According to ML-r²SCAN+rVV10, InCaKBr₆ (space group P3̄1c) has a hole mass of 8.5 m_e.
At the ML-r²SCAN level, Pt2SnSb3 (space group P21) shows an estimated band gap of 0.00 eV.
At the ML-r²SCAN level, the (010) surface of Pt₂B (space group Pnnm) shows a surface energy of 1.76 J/m².
At the ML-r²SCAN+U level, orthorhombic β-NaVO₅P shows a shear modulus of 59 GPa.
At the ML-r²SCAN level, Nb₃Ag₁₁Te₈Rh₂ (space group Cm) shows a shear modulus of 18.3 GPa.
According to ML-r²SCAN, the (11-20) surface of CsK3CdAsP (space group R3m) has an ionization potential of 2.09 eV.
According to ML-r²SCAN, La₅Al₅Co₂As₄W₂ (space group Amm2) has a plasma frequency of 1.74 eV.
According to ML-r²SCAN on a learned potential's paths, oxygen diffusion via vacancies in ordered Hf₀.₂₅Ti₀.₇₅Al₂O₅ (space group Pnna) (ion charge: -2, path: the easiest) has a migration barrier of 0.99 eV.